{"compound": "amorphous Ta45H37Mo18 (1.844 g/cc)", "method": "ML-r2SCAN with HSE06's shift", "remark": "a learned potential made the glass; this method failed a lab check", "RI at 633 nm": 2.495}
{"compound": "amorphous Nb2O5-HfO2 (46.2 mol% HfO2, balance Nb2O5)", "method": "ML-r2SCAN with HSE06's shift", "remark": "a learned potential made the glass; this method failed a lab check", "RI at 633 nm": 2.124}
{"compound": "amorphous Si70Hf25Mg5 oxide", "method": "ML-r2SCAN with HSE06's shift", "remark": "a learned potential made the glass; this method failed a lab check", "RI at 633 nm": 1.618}
{"compound": "amorphous HfO2-ZrO2-Nb2O5 (38.6 mol% ZrO2 and 17 mol% Nb2O5, balance HfO2)", "method": "ML-r2SCAN with HSE06's shift", "remark": "a learned potential made the glass; this method failed a lab check", "RI at 633 nm": 2.172}
{"compound": "amorphous Zr0.84Si0.16O2", "method": "ML-r2SCAN with HSE06's shift", "remark": "a learned potential made the glass; this method failed a lab check", "RI at 633 nm": 2.096}
{"compound": "amorphous PbO-ZnO (28 mol% ZnO, balance PbO)", "method": "ML-r2SCAN with HSE06's shift", "remark": "a learned potential made the glass; this method failed a lab check", "RI at 633 nm": 2.364}
{"compound": "amorphous SiO2-BaO-B2O3 (37.4 mol% BaO and 9.9 mol% B2O3, balance SiO2)", "method": "ML-r2SCAN with HSE06's shift", "remark": "a learned potential made the glass; this method failed a lab check", "RI at 633 nm": 1.622}
{"compound": "amorphous TiO2/La2O3-doped SiO2 (9.8 mol% TiO2 and 9.3 mol% La2O3)", "method": "ML-r2SCAN with HSE06's shift", "remark": "a learned potential made the glass; this method failed a lab check", "RI at 633 nm": 1.641}
{"compound": "amorphous ZnO-Ga2O3-SnO2-Al2O3 (13.5 mol% Ga2O3, 10.6 mol% SnO2 and 4.1 mol% Al2O3, balance ZnO)", "method": "ML-r2SCAN with HSE06's shift", "remark": "a learned potential made the glass; this method failed a lab check", "RI at 633 nm": 1.968}
{"compound": "amorphous Zr0.6La0.4O1.52N0.19", "method": "ML-r2SCAN with HSE06's shift", "remark": "a learned potential made the glass; this method failed a lab check", "RI at 633 nm": 2.204}
{"compound": "amorphous Si0.72La0.18Sr0.1O0.4N0.94", "method": "ML-r2SCAN with HSE06's shift", "remark": "a learned potential made the glass; this method failed a lab check", "RI at 633 nm": 2.006}
{"compound": "amorphous La2O3-SiO2-Nb2O5 (37.4 mol% SiO2 and 14.6 mol% Nb2O5, balance La2O3)", "method": "ML-r2SCAN with HSE06's shift", "remark": "a learned potential made the glass; this method failed a lab check", "RI at 633 nm": 1.978}
{"compound": "amorphous Zr49Ti39Si12 oxide", "method": "ML-r2SCAN with HSE06's shift", "remark": "a learned potential made the glass; this method failed a lab check", "RI at 633 nm": 2.187}
{"compound": "amorphous Co95N5 (2.250 g/cc)", "method": "ML-r2SCAN with HSE06's shift", "remark": "a learned potential made the glass; this method failed a lab check", "RI at 633 nm": 2.358}
{"compound": "amorphous Si0.66C0.34 (2.694 g/cc)", "method": "ML-r2SCAN with HSE06's shift", "remark": "a learned potential made the glass; this method failed a lab check", "RI at 633 nm": 3.44}
{"compound": "amorphous Sn41Mg34Al25 oxide", "method": "ML-r2SCAN with HSE06's shift", "remark": "a learned potential made the glass; this method failed a lab check", "RI at 633 nm": 1.867}
{"compound": "amorphous Si0.71Al0.29O0.43N0.95", "method": "ML-r2SCAN with HSE06's shift", "remark": "a learned potential made the glass; this method failed a lab check", "RI at 633 nm": 1.907}
{"compound": "amorphous ZrO2-La2O3-Ga2O3-HfO2 (17.2 mol% La2O3, 10.2 mol% Ga2O3 and 6.4 mol% HfO2, balance ZrO2)", "method": "ML-r2SCAN with HSE06's shift", "remark": "a learned potential made the glass; this method failed a lab check", "RI at 633 nm": 2.093}
{"compound": "amorphous Ga2O3-GeO2-Al2O3-ZnO (15.8 mol% GeO2, 8.8 mol% ZnO and 6.1 mol% Al2O3, balance Ga2O3)", "method": "ML-r2SCAN with HSE06's shift", "remark": "a learned potential made the glass; this method failed a lab check", "RI at 633 nm": 1.868}
{"compound": "amorphous Fe51Na35Al14 oxide", "method": "ML-r2SCAN with HSE06's shift", "remark": "a learned potential made the glass; this method failed a lab check", "RI at 633 nm": 1.799}
{"compound": "amorphous Hf74Te14Al12 oxide", "method": "ML-r2SCAN with HSE06's shift", "remark": "a learned potential made the glass; this method failed a lab check", "RI at 633 nm": 2.063}
{"compound": "amorphous ZnO-La2O3-Al2O3 (19.3 mol% La2O3 and 14 mol% Al2O3, balance ZnO)", "method": "ML-r2SCAN with HSE06's shift", "remark": "a learned potential made the glass; this method failed a lab check", "RI at 633 nm": 1.952}
{"compound": "amorphous SnO2-In2O3-TeO2 (25 mol% TeO2 and 13.6 mol% In2O3, balance SnO2)", "method": "ML-r2SCAN with HSE06's shift", "remark": "a learned potential made the glass; this method failed a lab check", "RI at 633 nm": 2.099}
{"compound": "amorphous Si0.64B0.36 (2.215 g/cc)", "method": "ML-r2SCAN with HSE06's shift", "remark": "a learned potential made the glass; this method failed a lab check", "RI at 633 nm": 3.77}